Estimates, from a fitted model

# ML-estimated workfunction [electronvolts]
Tl0.92In0.08 3.9
Lu3Si5 4.0
Zn2Ni 4.4
Ga0.98Al0.02 4.2
SnGeTe 4.6
lanthanum digermanide (LaGe2) 3.7
AlBaSeF 3.2
Lu2ZnO4 4.3
PdCo0.95Mn0.05O2 5.0
CeB4.395Al1.465 2.8
CuMnSe2 5.3
vanadium digermanide (VGe2) 4.6
SbSnCl 4.7
cubic Al0.96As0.04 (Fm-3m, No. 225) 4.2
SiAs4H28C10Br4 4.8
Al0.4Sn1.6C2 4.6
Si2Ag 4.7
CdRh2S4 4.9
CdTl2As2Se5 5.0
monoclinic Sc3Te4 (C2/m, No. 12) 4.4
Sn3Ce4TeS10 4.4
La0.9Sr0.1B6 2.6
Li2CoTe2O8 5.7
trigonal BiTeF (P3m1, No. 156) 5.2
InLuO3 4.3
Rb2SeI6 5.1
Cs3Lu3Se10 3.4
Nb2GeS4 4.7
CH6NPbO3 4.8
Pt3Ru2La 4.1
CuSbP2Se6 5.2
Y0.9Gd0.1 3.2